{"compound": "triclinic Y₂NbO₅ (yttrium niobium oxide)", "space_group": "P-1", "system": "substitutional W on the Nb site (W_Nb)", "method": "ML-HSE06", "remark": "further charges may be stable", "transition level above valence band (+1/0) [eV]": 1.3}